According to ML-DFT (r2SCAN), PtInGa (Pnma) has a bulk modulus of 118 GPa.

At the ML-DFT (r2SCAN) level, Y2Ta3B6 (No. 65) shows a bulk modulus of 194 GPa.

According to ML-r²SCAN+U, TiCrGe2O6 (No. 146) has a bulk modulus of 61 GPa.

According to ML-DFT (r2SCAN), Sr4Cd3ZnHf8O24 (No. 6) has a bulk modulus of 173 GPa.